Predictions of a model fitted to DFT for possibly hypothetical materials (not calculations):

Within ML-r2SCAN+rVV10 shifted to the HSE06 gap, Ge14Cs10Li2O6 [No. 14] is found to have a predicted absorption threshold measured from the band-gap energy of 0.11 eV.

ZnB2O4 [No. 122] was studied in ML-r2SCAN meta-GGA, where its atomization energy per atom equals 5.9 eV per atom.

V5Sn2Ge2 [No. 12] was studied in ML-r2SCAN meta-GGA, where its atomic volume equals 17 Å3/atom.

Within ML-r2SCAN shifted to the HSE06 gap + SOC, CsInAs [No. 160] is found to have an ordinary index n_o at 589 nm (E ⊥ c) of 3.5.

Fe on the Zn site in Cu2ZnGeSe4 [No. 121] (in the growth that favours it most) was studied in ML-r2SCAN with HSE06 band edges (remark: further charges may be stable), where its defect formation energy at the valence band maximum (q = -1) equals 1.4 eV.

MnCo6Pt3 [P21/m] was studied in ML-r2SCAN meta-GGA, where its ρλ product along the best axis equals 11 ×10⁻¹⁶ Ω m².

Ga2Ir3 [P4/mmm] was studied in ML-r2SCAN meta-GGA, where its density of states at the Fermi level equals 0.47 per eV per atom.

SrB2S4 [Cc] was studied in ML-r2SCAN meta-GGA, where its largest longitudinal piezoelectric charge coefficient equals 17 pC/N.

Within ML-r2SCAN+rVV10, Ta6Bi4Se31S2 [No. 156] (at 300 K) is found to have a thermal diffusivity of the lattice of 0.8 mm²/s.

Within ML-r2SCAN meta-GGA, Ti2CP [P63/mmc] is found to have a Debye temperature from the mean phonon frequency of 676 K.

Within ML-r2SCAN meta-GGA, CHfGe4 [No. 8] is found to have a longitudinal speed of sound of 5.1 km/s.

TiCo5Ga4 [No. 123] was studied in ML-r2SCAN meta-GGA, where its ρ_0 × λ equals 19 ×10⁻¹⁶ Ω m².

Sr4Ni3(GeO)2Ge [C2/m] was studied in ML-r2SCAN meta-GGA, where its transverse acoustic velocity equals 2.5 km/s.

Within ML-r2SCAN meta-GGA, SrCoAl4 [No. 51] is found to have a minimum unscreened plasma energy over polarizations of 2.8 eV.

Ca2ZnCdSi2Sb2O13 [No. 15] was studied in ML-r2SCAN meta-GGA, where its phonon free energy at 50 K equals 75 meV per atom.

Within ML-r2SCAN meta-GGA, Sc2Cd12P7 [No. 174] is found to have an elastic constant C11 of 107 GPa.

Within ML-r2SCAN meta-GGA, Mg2Ni3Sn2 [No. 160] is found to have a Poisson's ratio of 0.30.

Zr2BiSn16 [No. 160] was studied in ML-r2SCAN meta-GGA, where its reflectivity (550 nm) equals 72 %.

glassy Zn-Hf-O (cation ratio Zn:Hf = 54:46) was studied in ML-r2SCAN with HSE06's shift (remark: a learned potential made the glass; this method failed a lab check), where its n at 633 nm equals 2.03.

Within ML-r2SCAN meta-GGA, La5ScSe6 [No. 12] is found to have an absorptive part of the interband relative permittivity at 1 eV of 2.8.

Within ML-r2SCAN meta-GGA, Mg3MnO4 [Pm-3m] is found to have a predicted direct band gap of 2.5 eV.

Sr2CaPdPt6V2 [No. 166] was studied in ML-r2SCAN meta-GGA, where its D(E_F) equals 0.56 per eV per atom.

RbCdCrF6 [No. 74] was studied in ML-r2SCAN+U shifted to the HSE06 gap, where its Abbe no. equals 67.

Au2MnSe3S [No. 14] was studied in ML-r2SCAN+rVV10, where its magnetic energy difference ΔE = E_other − E_FM (lowest-energy other order) equals -15 meV per magnetic atom.